Surrogate-model predictions

ML-predicted HSE run on 4H-silicon carbide, arsenic-magnesium pair (As_{Si}–Mg_{Si}) finished: binding energy (positive if they attract) (between neutral defects) = 3 eV
surrogate HSE run on cuprite copper(I) oxide, carbon-magnesium pair (C_{Cu}–Mg_{Cu}) finished: binding energy (positive if they attract) (Fermi level at the valence band's top) = 0.1 eV
surrogate HSE run on quartz (silica) in P3_221, carbon-chromium pair (C_{Si}–Cr_{i}) finished: binding energy (positive if they attract) (C_Si(0) + Cr_i(0) → C_Si–Cr_i(0)) = 1.5 eV
ML-predicted HSE run on tetragonal rutile tin dioxide, hafnium-iron pair (Hf_{Sn}–Fe_{i}) finished: binding energy (positive if they attract) (Hf_Sn(0) + Fe_i(+2) → Hf_Sn–Fe_i(+2)) = 0.31 eV
ML-estimated HSE run on monoclinic hafnia, carbon-sulfur pair (C_{Hf}–S_{O}) finished: binding energy (positive if they attract) (between neutral defects) = 2.68 eV
ML-estimated HSE run on alpha-aluminum oxide, carbon-lithium pair (C_{O}–Li_{i}) finished: binding energy (positive if they attract) (between neutral defects) = 5.37 eV
estimated HSE run on hexagonal lanthana, nitrogen-tantalum pair (N_{O}–Ta_{La}) finished: binding energy (positive if they attract) (N_O(-1) + Ta_La(-1) → N_O–Ta_La(-2)) = 0.46 eV
ML-estimated HSE run on zinc-blende SiGe, silver-tin pair (Ag_{Ge}–Sn_{Ge}), chemically ordered alloy finished: binding energy (positive if they attract) (between neutral defects) = 0.11 eV
estimated HSE run on Si (silicon), carbon-chlorine pair (C_{i}–Cl_{i}) finished: binding energy (positive if they attract) (Fermi level at mid-gap) = 1.71 eV
surrogate HSE run on GaN (gallium nitride), germanium-rhenium pair (Ge_{Ga}–Re_{Ga}) finished: binding energy (positive if they attract) (between neutral defects) = 0.66 eV
estimated HSE run on CuAu-I ordered InGaAs2 in P-4m2, O on As's site next to interstitial Co, an ordered alloy finished: binding energy (positive if they attract) (between neutral defects) = 0.16 eV
ML-HSE run on HfZrO4 in Pc, F on O's site next to interstitial K, an ordered alloy finished: binding energy (positive if they attract) (F_O(+1) + K_i(+1) → F_O–K_i(+2)) = -0.09 eV
surrogate HSE run on zinc-blende boron nitride, aluminum-manganese pair (Al_{B}–Mn_{i}) finished: binding energy (positive if they attract) (Fermi level at the valence band's top) = 0.12 eV
ML-HSE run on cubic indium(III) oxide, phosphorus-scandium pair (P_{O}–Sc_{In}) finished: binding energy (positive if they attract) (between neutral defects) = 0.07 eV
ML-predicted HSE run on monoclinic ZrO2 in P21/c, Al on Zr's site next to interstitial Ni finished: binding energy (positive if they attract) (between neutral defects) = 3.43 eV
ML-predicted HSE run on ZnO (zinc oxide), vanadium interstitial next to a native zinc interstitial finished: binding energy (positive if they attract) (vanadium_i(+1) + Zn_i(+2) + e⁻ → vanadium_i–Zn_i(+2)) = -0.15 eV
ML-HSE run on β-Ga2O3 in C2/m, C on O's site next to Ge on Ga's site finished: binding energy (positive if they attract) (C_O(-2) + Ge_Ga(+1) → C_O–Ge_Ga(-1)) = 1.61 eV
surrogate HSE run on 2H-tungsten diselenide in P6_3/mmc, aluminum-iron pair (Al_{W}–Fe_{W}) finished: binding energy (positive if they attract) (between neutral defects) = 0.26 eV
estimated HSE run on rutile germania in P4_2/mnm, beryllium-hydrogen pair (Be_{i}–H_{i}) finished: binding energy (positive if they attract) (Be_i(+2) + H_i(+1) + 2 e⁻ → Be_i–H_i(+1)) = 0.26 eV
ML-predicted HSE run on HfSiO4 (hafnium silicate) in I4_1/amd, barium-carbon pair (Ba_{Si}–C_{Si}) finished: binding energy (positive if they attract) (Ba_Si(-2) + C_Si(0) → Ba_Si–C_Si(-2)) = 1.23 eV
ML-estimated HSE run on tetragonal STO, hafnium-tellurium pair (Hf_{Sr}–Te_{O}) finished: binding energy (positive if they attract) (between neutral defects) = 0.41 eV
surrogate HSE run on diamond (carbon), oxygen-carbon pair (O_{C}–C_{i}) finished: binding energy (positive if they attract) (O_C(-1) + C_i(-1) → O_C–C_i(-2)) = 4.83 eV
ML-estimated HSE run on InGaZnO4 in P2/m, Al on In's site next to Si on Ga's site, an ordered alloy finished: binding energy (positive if they attract) (Fermi level at mid-gap) = 0.02 eV
estimated HSE run on GaP (gallium phosphide), chlorine-magnesium pair (Cl_{P}–Mg_{Ga}) finished: binding energy (positive if they attract) (Cl_P(0) + Mg_Ga(-1) → Cl_P–Mg_Ga(-1)) = 0.65 eV